Machine-learning estimates, not calculations

{"compound": "R-3m Pt2Te3(0001) on Fm-3m Pt(110)", "method": "ML-r2SCAN+rVV10", "work of separation [J/m²]": 2.09}
{"compound": "film of I4/mmm In(101) on P3̄m1 HfSe₂(0001)", "method": "ML-r2SCAN+rVV10", "remark": "this method failed a lab check: work of separation", "work of separation [J/m²]": 0.44}
{"compound": "R-3m RbLaO2(0001) on P63/m Si3N4(0001)", "method": "ML-r2SCAN+rVV10", "work of separation [J/m²]": 0.93}
{"compound": "P6/mmm VB2(10-11) on P-4m2 AlInP2(100) [zincblende (110)]", "method": "ML-r2SCAN+rVV10", "remark": "this method failed a lab check: work of separation", "work of separation [J/m²]": 1.58}
{"compound": "film of P3̄m1 Ta₂C(011̄1) on P6/mmm ScB₂(0001)", "method": "ML-r2SCAN+rVV10", "work of separation [J/m²]": 5.35}
{"compound": "P63/mmc Mg(0001) on F-43m GaAs(110)", "method": "ML-r2SCAN+rVV10", "remark": "this method failed a lab check: work of separation", "work of separation [J/m²]": 1.11}
{"compound": "film of Pm3̄m Cu₃Au(111) on Pmmn TaNi₃(010)", "method": "ML-r2SCAN+rVV10", "work of separation [J/m²]": 3.71}
{"compound": "film of Im3̄m Mo(111) on Fm3̄m NiSi₂(111)", "method": "ML-r2SCAN+rVV10", "work of separation [J/m²]": 4.09}
{"compound": "film of I4/mcm Hf₂Si(001) on P6/mmm VB₂(101̄2)", "method": "ML-r2SCAN+rVV10", "work of separation [J/m²]": 4.72}
{"compound": "film of P6₃/mmc Cd(0001) on Pm3̄m VRh₃(100)", "method": "ML-r2SCAN+rVV10", "work of separation [J/m²]": 3.1}
{"compound": "film of Fm3̄m Cs₂SnCl₆(110) on Pn3̄m Cu₂O(110)", "method": "ML-r2SCAN+rVV10", "work of separation [J/m²]": 0.38}
{"compound": "film of Cccm SrGa₂Te₄(110) on R3̄m RbHoO₂(0001)", "method": "ML-r2SCAN+rVV10", "work of separation [J/m²]": 0.55}